Surrogate-model predictions

AlSb(111)B grown on Ga$_4$GeO$_8$(20-1) by estimated r2SCAN+rVV10 => work of separation 0.81 J/m²